* RbBS3 in P21/c, C_{S}: ML-DFT-HSE06 (remark: further charges may be stable) trap level E_t − E_v (0/−) 1.83 eV
* C16H14N4O in P21, O vacancy: ML-DD-RSH-CAM (remark: further charges may be stable) trap level E_t − E_v (0/−) 4.28 eV
* Cu2Ga2Se3S in C2, Mg_{Ga}: ML-DFT-HSE06 (remark: further charges may be stable) trap level E_t − E_v (0/−) 0.04 eV
* Ag2CdTiSe4 in I-4, vanadium dopant on a Ti site: ML-r2SCAN with HSE06 band edges (remark: further charges may be stable) trap level E_t − E_v (0/−) 1.19 eV
* BiTeO4 in C2, N_{O}: ML-r2SCAN with HSE06 band edges (remark: further charges may be stable) trap level E_t − E_v (0/−) 1.31 eV
* MgTaNbO6 in P-421m, O_{Ta}: ML-DFT-HSE06 (remark: further charges may be stable) trap level E_t − E_v (0/−) 1.82 eV
* NaSr4B3N6 in Im-3m, N_{i}: ML-DFT-HSE06 (remark: further charges may be stable) trap level E_t − E_v (0/−) 1.74 eV
* NaInS2 in I-42d, V_{Na}: ML-DFT-HSE06 (remark: further charges may be stable) trap level E_t − E_v (0/−) 0.64 eV
* W2Te3Se in P63/mmc, H_{i}: ML-r2SCAN+rVV10 with HSE06 band edges (remark: further charges may be stable) trap level E_t − E_v (0/−) 1.18 eV
* Bi2Te2Se in R-3m, I on Bi's site: ML-r2SCAN+rVV10 with HSE06 band edges (remark: further charges may be stable) trap level E_t − E_v (0/−) 0.79 eV
* InGeSiAs in I212121, V_{As}: ML-r2SCAN with HSE06 band edges (remark: further charges may be stable) trap level E_t − E_v (0/−) 0.38 eV
* Ca5Ga2Sb6 in Pbam, Te_{Sb}: ML-DFT-HSE06 (remark: further charges may be stable) trap level E_t − E_v (0/−) 0.35 eV